Approximate values from a learned model for real and hypothetical materials.

According to ML-r²SCAN+rVV10, BaCdTe2 in P3m1, trigonal (remark: without LO-TO splitting) has an ω_max(Γ) of 151 1/cm.

According to ML-r²SCAN+rVV10, La2Zr3O9 in C2/m, monoclinic (remark: without LO-TO splitting) has an ω_max(Γ) of 753 1/cm.

According to ML-r2SCAN, Fr5Sc3Ga2F20 in P41 (remark: without LO-TO splitting) has an ω_max(Γ) of 612 1/cm.

According to ML-r2SCAN, C7HClKNO4 in P21/c, monoclinic (remark: without LO-TO splitting) has an ω_max(Γ) of 2779 1/cm.

According to ML-r2SCAN, CsC4O3N2H4I in P-1 (remark: without LO-TO splitting) has an ω_max(Γ) of 3371 1/cm.

According to ML-r2SCAN, spinel-type HgAl2Se4 (remark: without LO-TO splitting) has an ω_max(Γ) of 351 1/cm.

According to ML-r2SCAN, Al3Co(CN)6 in P21/c, monoclinic (remark: without LO-TO splitting) has an ω_max(Γ) of 2195 1/cm.

At the ML-r2SCAN level, CdFeInTiO6 in Pmn21 (remark: without LO-TO splitting) shows an ω_max(Γ) of 742 1/cm.